Surrogate-model predictions

compound & functional & W_sep [J m-2] \\
\hline
Nb4AlC3(0001) grown on Mg(10-10) & estimated r2SCAN+rVV10 & 3 \\
Fd-3m ZrMo2(100) on P4/mmm FePt(101) & estimated r2SCAN+rVV10 & 3.8 \\